{"formula": "Ca2Ta2O7", "sg": "Cmc21", "case": "(100) surface", "xc": "ML-DFT (r2SCAN)", "tensile surface stress averaged over directions [N/m]": 0.5}
{"formula": "(001) CoOs5 surface", "sg": "C2/m, monoclinic", "xc": "ML-DFT (r2SCAN)", "tensile surface stress averaged over directions [N/m]": 3.3}
{"formula": "AcWO4Br", "sg": "C2/m", "case": "(10-1) surface", "xc": "ML-DFT (r2SCAN)", "tensile surface stress averaged over directions [N/m]": 0.6}
{"formula": "(100) Fe2NiPt surface", "sg": "I4/mmm, tetragonal", "xc": "ML-DFT (r2SCAN)", "tensile surface stress averaged over directions [N/m]": 1.9}